Predictions of a model fitted to DFT (not simulated directly):

We ran ML-r²SCAN on monoclinic cadmium pyroniobate (Cd₂Nb₂O₇) (Cc) (remark: without LO-TO splitting) and found that its top optical phonon is 885 cm⁻¹. When Fm-3m Ir(110) on Ia-3 Lu2O3(110) is calculated with ML-r2SCAN+rVV10 with HSE06 band edges (remark: this method failed a lab check), the electron barrier is 2.36 eV. We ran ML-r2SCAN with HSE06 band edges on a H interstitial in tetragonal BaSr₄Au₂O₈ (I4/mmm) (in the growth environment that most promotes this defect) (remark: further charges may be stable) and found that its formation energy with Fermi level in mid gap is 1.05 eV. We ran ML-r²SCAN on the (0001) surface of Pt7Hg (R-3m) and found that its adsorption energy of O by r2SCAN is 2.28 eV.